# Neural-network predictions (not simulated directly)

ML-DFT-r2SCAN run on Be2SeSO6 [P21/c] finished: birefringence = 0.102
ML-DFT-r2SCAN run on Cu5Sb [Cmmm] finished: L* value = 80.2
ML-DFT-r2SCAN run on ZnRhSc6 [P4/mmm] finished: opaque-surface solar absorptance α_sol = 45.0 %
ML-r²SCAN+rVV10 run on CdZnPH [Pna21] finished: crystal binding energy relative to isolated atoms = 2.29 eV/atom
ML-r²SCAN+rVV10 shifted to the HSE06 gap run on N16H32O4 [P-1] finished: photovoltaic efficiency limit of a 0.5 μm film from direct optical transitions = 0.0 %
ML-r²SCANh, of the electrons alone, at long wavelengths run on ZrPbSn2O6 [P63mc] finished: birefringence = 0.060
ML-DFT-r2SCAN run on ZrOSe [P4/nmm] finished: bulk modulus = 132 GPa
ML-DFT-r2SCAN run on Hg9SbAs2 [P-3m1] finished: elastic constant C12 = 37 GPa
ML-DFT-r2SCAN run on HfTa2Mo3 [P4/mmm] finished: B/G ratio = 4.13
ML-r²SCAN shifted to the HSE06 gap+SOC run on K3Bi5Cu2S10 [Pnnm] finished: photovoltaic efficiency limit of a 0.5 μm film from direct optical transitions = 27.9 %
ML-r²SCAN+rVV10 shifted to the HSE06 gap run on CsRbPdCl4 [Pmmm] finished: direct absorption onset at α = 10 μm⁻¹ = 4.78 eV
ML-DFT-r2SCAN run on ZrOS [P4/nmm], at T = 300 K finished: thermal diffusivity of the lattice = 6.0 mm²/s
ML-DFT-r2SCAN run on Sr2TbSc6C2S7 [Cmmm] finished: (ρλ)_max (worst transport axis) = 47.8 ×10⁻¹⁶ Ω m²
ML-r²SCAN shifted to the HSE06 gap run on LiTlS2 [R-3m] finished: refractive index along the c axis at 589 nm = 3.25
ML-r²SCAN and HSE06 run on Ca3Cu3(AsO4)4 [P21/c] finished: total intensity of the IR-active modes = 14356 km/mol
ML-DFT-r2SCAN run on Ca2HfSe4 [Pbam] finished: predicted electronic band gap E_g with SOC included = 1.25 eV
ML-r²SCAN+SOC run on Pb2Ti4O9F2 [C2/m] finished: valence-band spin splitting = 0.00 meV
ML-DFT-r2SCAN run on Sr2Pd6BP [R-3m] finished: density of states at the Fermi energy = 0.433 per eV per atom
ML-DFT-r2SCAN run on Al8Cr4GaPd [I4/mmm] finished: interband ε_2 averaged over 800–2500 nm = 30.1
ML-DFT-r2SCAN run on Ga14MoAl [P4/mmm] (remark: probably metallic, and in good metals electrons carry most of the heat) finished: glass limit of κ_lat = 0.638 W m⁻¹ K⁻¹
ML-DFT-r2SCAN run on Li4Al2GePt [P6/mmm] finished: ρλ product along the best axis = 19.6 ×10⁻¹⁶ Ω m²
ML-DFT-r2SCAN run on Ba2Zn2In [Immm] finished: elastic constant C12 = 19 GPa
ML-DFT-r2SCAN run on La2TaAl7Fe2 [P1] finished: logarithmic volume derivative of the magnetic moment = 1.86
ML-DFT-r2SCAN run on Y3RhC2 [Cmmm] finished: elastic constant C66 = 41.1 GPa
ML-DFT-r2SCAN run on Rh2AgGa [R3m] finished: luminous transmittance T_lum for a 10 nm thin film = 26.2 %
ML-DFT-r2SCAN run on MgV2Rh3Sb3 [Cc] finished: T_D = 342 K
ML-DFT-r2SCAN run on CrMnFeGe [F-43m] finished: bare conduction-electron plasma energy E_p = 3.27 eV
ML-DFT-r2SCAN run on CaSc2PtO6 [P21/c] finished: energy separation between the two lowest conduction bands = 0.01 eV
ML-DFT-r2SCAN run on Zr3Rh2NiZn3 [P-62m] finished: minimum plasma frequency = 2.95 eV
ML-r²SCAN+rVV10 run on a-SiAlBON (27.4 at.% Si, 4.8 at.% Al, 4.8 at.% B, 50.4 at.% O and 12.6 at.% N) (remark: a learned potential made the glass) finished: mean nearest-neighbour bond distance = 1.639 angstrom
ML-DFT-r2SCAN run on Sc2OsGa [P4/mmm] finished: magnetic moment = 0.000 Bohr magnetons per atom
ML-DFT-r2SCAN run on Mn4Rh7Ge6 [Im-3m] finished: SOC-corrected cohesive energy = 4.73 eV/atom